Estimates for ideal, clean interfaces

Formula	Theory	Work of separation [J/m2]
AuSn (0001) on TmAu (111)	surrogate r2SCAN+rVV10	2.91
Co2MnSi (110) on Ru5Si3 (110)	surrogate r2SCAN+rVV10	4.45